Output of a DFT surrogate for materials that may not exist:

ML-DFT-r2SCAN run on NiMnGa (space group P4/nmm) finished: interband contribution to ε2 at 3 eV = 13
ML-DFT-r2SCAN run on CaZr (space group Pnma) finished: interband contribution to ε2 at 3 eV = 9